# Learned estimates of DFT results for possibly hypothetical materials

a ZnSe/Al$_{0.25}$Ga$_{0.75}$As$_{0.75}$Sb$_{0.25}$ heterostructure, coherently strained to (001)-oriented AlAs was studied in ML-HSE06 with spin–orbit coupling (remark: this method failed a lab check), where its VBM of ZnSe relative to Al$_{0.25}$Ga$_{0.75}$As$_{0.75}$Sb$_{0.25}$ equals -1.20 eV. Within ML-DFT-r2SCAN, crystalline Ti$_3$ZrCo$_4$/a-HfO$_2$ (remark: a learned potential made the glass) is found to have a work of separation with slabs frozen at the interface geometry of 3.55 J/m^2.